Machine-learning estimates, not calculations

formula & case & theory & remark & transition level above valence band (-1/-2) [eV] \\
\hline
m-HfO2 & one Lu atom in place of a host Hf atom paired with a single Co interstitial at nearest-neighbour distance & surrogate HSE06 & shallow levels aren't counted & 5.31 \\